# Values estimated by a neural network for known or invented materials

Be₂AlP₅ in I4̄, No. 82, aluminum vacancy diffusion, ion charge: 3, path: the easiest
functional: ML-r2SCAN+rVV10 on a learned potential's paths
migration energy: 2.16 eV

BaYCuTe3 in Cmcm, (011) surface, from the bulk band edges
functional: ML-r2SCAN+rVV10
VBM depth below vacuum: 5.05 eV

AcPaHf₂N₄ in I4mm, No. 107
functional: ML-r2SCAN
shear modulus μ: 110 GPa

Ca₂Rh₄Sn₃Ge in P4̄m2, No. 115, V_Ge× center, Ge-rich
functional: ML-r2SCAN
defect formation enthalpy ΔHf: 1.74 eV